ML estimates for real and hypothetical materials (not first-principles results).

[ML-r2SCAN+rVV10 and HSE06] Rb2OsBr5Cl (space group I4mm): static dielectric constant = 6.22
[ML-r²SCAN] monoclinic Mg₄MnSe₅ (space group C2/m): static dielectric constant = 19.0